# Output of a DFT surrogate for materials that may not exist (not calculations)

ML-DFT (r2SCAN) gives Ga3Sn2As5Pd25 [Pmma] a plasmonic quality factor −ε1/ε2 at 633 nm of 0.2.

ML-DFT (r2SCAN) predicts that Pd48Fe9Cr3Al4 [I4cm] has a plasmonic quality factor −ε1/ε2 at 633 nm of 0.4.

ML-DFT (r2SCAN) gives AuAl4Ba [Pmma] a plasmonic quality factor −ε1/ε2 at 633 nm of 0.0.

ML-DFT (r2SCAN) predicts that PtPd5Y2 [Pbam] has a plasmonic quality factor −ε1/ε2 at 633 nm of 0.0.

ML-DFT (r2SCAN) gives Mg14SbPd [P-6m2] a plasmonic quality factor −ε1/ε2 at 633 nm of 1.4.

ML-DFT (r2SCAN) gives full-Heusler GaCo2Sc a plasmonic quality factor −ε1/ε2 at 633 nm of 0.0.

ML-DFT (r2SCAN) gives Y3C2Cu [P4/mmm] a plasmonic quality factor −ε1/ε2 at 633 nm of 0.0.

ML-DFT (r2SCAN) predicts that BiPd2Ag [P4/mmm] has a plasmonic quality factor −ε1/ε2 at 633 nm of 0.2.